# Learned estimates of DFT results for possibly hypothetical materials

Calculations on a-Si–P–O–N (17.6 at.% Si, 15.6 at.% P, 51.4 at.% O and 15.3 at.% N) with ML-r2SCAN with HSE06's shift (remark: a learned potential made the glass; this method failed a lab check) yield an estimated optical band gap (Tauc) of 5.96 eV. With ML-r2SCAN with HSE06's shift, we obtain for a-Al–Sr–La–O (19.9 at.% Al, 11.4 at.% Sr, 11 at.% La and 57.7 at.% O) (remark: a learned potential made the glass; this method failed a lab check) an estimated optical band gap (Tauc) of 5.44 eV. Calculations on a-Hf–Al–Y–O–N (22.2 at.% Hf, 9.7 at.% Al, 7 at.% Y, 43.9 at.% O and 17.1 at.% N) with ML-r2SCAN with HSE06's shift (remark: a learned potential made the glass; this method failed a lab check) yield an estimated optical band gap (Tauc) of 3.87 eV. With ML-r2SCAN with HSE06's shift, we obtain for a-Al–Ca–W–O (20 at.% Al, 16.8 at.% Ca, 4.1 at.% W and 59.1 at.% O) (remark: a learned potential made the glass; this method failed a lab check) an estimated optical band gap (Tauc) of 4.83 eV. With ML-r2SCAN with HSE06's shift, we obtain for a-GeSbS (atomic ratio Ge:Sb:S = 22:54:24) (remark: a learned potential made the glass; this method failed a lab check) an estimated optical band gap (Tauc) of 0.27 eV. Calculations on a-TiTeSe (atomic ratio Ti:Te:Se = 39:44:17) with ML-r2SCAN with HSE06's shift (remark: a learned potential made the glass; this method failed a lab check) yield an estimated optical band gap (Tauc) of 1.45 eV. With ML-r2SCAN with HSE06's shift, we obtain for a-Lu–Hf–O (19.8 at.% Lu, 16.8 at.% Hf and 63.4 at.% O) (remark: a learned potential made the glass; this method failed a lab check) an estimated optical band gap (Tauc) of 5.43 eV. Calculations on a-GeSiSe (atomic ratio Ge:Si:Se = 10:33:57) with ML-r2SCAN with HSE06's shift (remark: a learned potential made the glass; this method failed a lab check) yield an estimated optical band gap (Tauc) of 1.96 eV. With ML-r2SCAN with HSE06's shift, we obtain for a-B–Al–Zr–O (20.4 at.% B, 15.3 at.% Al, 3.5 at.% Zr and 60.7 at.% O) (remark: a learned potential made the glass; this method failed a lab check) an estimated optical band gap (Tauc) of 5.83 eV. Calculations on amorphous Ti61Si28Hf11 oxide with ML-r2SCAN with HSE06's shift (remark: a learned potential made the glass; this method failed a lab check) yield an estimated optical band gap (Tauc) of 4.26 eV. With ML-r2SCAN with HSE06's shift, we obtain for a-B–Al–Si–Zn–O (18.8 at.% B, 10.2 at.% Al, 7.1 at.% Si, 3.1 at.% Zn and 60.8 at.% O) (remark: a learned potential made the glass; this method failed a lab check) an estimated optical band gap (Tauc) of 6.26 eV. Calculations on amorphous Si60Zr21Al19 oxide with ML-r2SCAN with HSE06's shift (remark: a learned potential made the glass; this method failed a lab check) yield an estimated optical band gap (Tauc) of 5.82 eV. Calculations on amorphous La46Ti21Si20Sr13 oxynitride with 32% N with ML-r2SCAN with HSE06's shift (remark: a learned potential made the glass; this method failed a lab check) yield an estimated optical band gap (Tauc) of 3.53 eV. With ML-r2SCAN with HSE06's shift, we obtain for a-InPTe (atomic ratio In:P:Te = 39:31:30) (remark: a learned potential made the glass; this method failed a lab check) an estimated optical band gap (Tauc) of 0.69 eV. With ML-r2SCAN with HSE06's shift, we obtain for a-SiAsTeSe (atomic ratio Si:As:Te:Se = 20:23:24:33) (remark: a learned potential made the glass; this method failed a lab check) an estimated optical band gap (Tauc) of 1.37 eV. With ML-r2SCAN with HSE06's shift, we obtain for a-Hf–Sr–O–N (31.5 at.% Hf, 10.5 at.% Sr, 26.7 at.% O and 31.3 at.% N) (remark: a learned potential made the glass; this method failed a lab check) an estimated optical band gap (Tauc) of 3.15 eV. Calculations on a-Si–B–Al–Sr–O (19.6 at.% Si, 8.1 at.% B, 5.2 at.% Al, 4.1 at.% Sr and 63.1 at.% O) with ML-r2SCAN with HSE06's shift (remark: a learned potential made the glass; this method failed a lab check) yield an estimated optical band gap (Tauc) of 7.03 eV. Calculations on amorphous Ge20Si13Se38As29 with ML-r2SCAN with HSE06's shift (remark: a learned potential made the glass; this method failed a lab check) yield an estimated optical band gap (Tauc) of 1.23 eV. With ML-r2SCAN with HSE06's shift, we obtain for a-La–Si–P–O (20.2 at.% La, 11.9 at.% Si, 4 at.% P and 64 at.% O) (remark: a learned potential made the glass; this method failed a lab check) an estimated optical band gap (Tauc) of 6.10 eV. With ML-r2SCAN with HSE06's shift, we obtain for amorphous Sb94Al6 oxynitride with 16% N (remark: a learned potential made the glass; this method failed a lab check) an estimated optical band gap (Tauc) of 3.19 eV. Calculations on amorphous Zr82Co18 oxynitride with 23% N with ML-r2SCAN with HSE06's shift (remark: a learned potential made the glass; this method failed a lab check) yield an estimated optical band gap (Tauc) of 3.44 eV. With ML-r2SCAN with HSE06's shift, we obtain for a-SnSiTe (atomic ratio Sn:Si:Te = 43:25:32) (remark: a learned potential made the glass; this method failed a lab check) an estimated optical band gap (Tauc) of 0.35 eV. With ML-r2SCAN with HSE06's shift, we obtain for a-PbSe3 (remark: a learned potential made the glass; this method failed a lab check) an estimated optical band gap (Tauc) of 1.13 eV. Calculations on a-Sc–W–O (15.4 at.% Sc, 15.4 at.% W and 69.2 at.% O) with ML-r2SCAN with HSE06's shift (remark: a learned potential made the glass; this method failed a lab check) yield an estimated optical band gap (Tauc) of 4.32 eV. Calculations on a-Zn–Si–Al–W–O (15 at.% Zn, 11.2 at.% Si, 5.6 at.% Al, 5.6 at.% W and 62.6 at.% O) with ML-r2SCAN with HSE06's shift (remark: a learned potential made the glass; this method failed a lab check) yield an estimated optical band gap (Tauc) of 4.52 eV. With ML-r2SCAN with HSE06's shift, we obtain for amorphous Si62B38 oxynitride with 49% N (remark: a learned potential made the glass; this method failed a lab check) an estimated optical band gap (Tauc) of 5.05 eV. Calculations on a-Hf–Zr–Te–O (29 at.% Hf, 2.7 at.% Zr, 1.7 at.% Te and 66.7 at.% O) with ML-r2SCAN with HSE06's shift (remark: a learned potential made the glass; this method failed a lab check) yield an estimated optical band gap (Tauc) of 4.88 eV. Calculations on amorphous Hf52Si32Zr16 oxide with ML-r2SCAN with HSE06's shift (remark: a learned potential made the glass; this method failed a lab check) yield an estimated optical band gap (Tauc) of 5.58 eV. Calculations on a-Zr–Si–Hf–La–O (22.2 at.% Zr, 7.7 at.% Si, 2 at.% Hf, 1.7 at.% La and 66.4 at.% O) with ML-r2SCAN with HSE06's shift (remark: a learned potential made the glass; this method failed a lab check) yield an estimated optical band gap (Tauc) of 5.32 eV. Calculations on a-Y–Ta–O (20.3 at.% Y, 14.1 at.% Ta and 65.6 at.% O) with ML-r2SCAN with HSE06's shift (remark: a learned potential made the glass; this method failed a lab check) yield an estimated optical band gap (Tauc) of 5.04 eV. With ML-r2SCAN with HSE06's shift, we obtain for a-Ta–Sr–O (24.2 at.% Ta, 7.6 at.% Sr and 68.2 at.% O) (remark: a learned potential made the glass; this method failed a lab check) an estimated optical band gap (Tauc) of 4.80 eV. Calculations on amorphous In10Ni4Ti86 with ML-r2SCAN with HSE06's shift (remark: a learned potential made the glass; this method failed a lab check) yield an estimated optical band gap (Tauc) of 2.74 eV.